Within ML-DFT (r2SCAN), the (100) surface of Cs2Cd3F8 (space group C2/m) is found to have a surface energy of 0.18 J/m².
A (0001) slab of As2 Cu1 Na2 (space group R-3m) was studied in ML-DFT (r2SCAN), where its work function equals 2.16 eV.
Within ML-DFT (r2SCAN), a (011) slab of Ba1 Mg1 (space group Imma) is found to have a surface energy of 0.45 J/m².
A (10-10) slab of Al1 Bi1 O6 S1 (space group P312) was studied in ML-DFT (r2SCAN), where its surface energy equals 0.78 J/m².
Within ML-DFT (r2SCAN), HgTiTeO6 (space group P-31c) is found to have a hole mass of 1.63 m_e.
Within ML-DFT (r2SCAN), the Ca2In/Ga2AsSb(110) interface is found to have an interface energy of -0.94 J/m².
Al1 Au1 Lu1 (space group Pnma) was studied in ML-DFT (r2SCAN), where its estimated band gap equals 0.00 eV.
Within ML-G0W0 with spin-orbit coupling, FrGeAt3 (space group R3m) is found to have an estimated band gap of 0.87 eV.
Within ML-GW (G₀W₀@r²SCAN), Cs1 Cu1 Te4 (space group P212121) is found to have an estimated band gap of 1.12 eV.
Within ML-DFT (r2SCAN), amorphous Y62Ta29B9 oxynitride with 12% N (remark: a learned potential made the glass) is found to have a static dielectric constant of 19.3.
A (100) slab of Al1 Ge1 O4 Rb1 (space group Pna21) (from the bulk band edges) was studied in ML-DFT (r2SCAN), where its ionization potential equals 6.85 eV.
ordered Al0.125Ga0.875N (space group F-43m) was studied in ML-DFT (r2SCAN), where its formation energy equals -0.77 eV per atom.
amorphous Se0.52Te0.25Ge0.14Sb0.09 was studied in ML-r²SCAN+rVV10 (remark: a learned potential made the glass), where its density equals 4.84 g/cm³.
the interface of In0.75Ga0.25As0.4375P0.5625 with GaSb0.875As0.125, (001) orientation, at the in-plane lattice constant of In0.75Al0.25As was studied in ML-HSE06 + SOC (remark: this method failed a lab check), where its hole barrier from the first layer into the second equals -0.74 eV.
Within ML-r²SCAN+rVV10 on a learned potential's paths, Ba migration by the vacancy mechanism in BaS2 (space group I4/mcm) (charge: 2, path: the easiest) is found to have a migration barrier of 0.95 eV.
amorphous Se0.54As0.33Ge0.13 was studied in ML-r²SCAN with HSE06's shift (remark: a learned potential made the glass; this method failed a lab check), where its estimated Tauc gap equals 1.53 eV.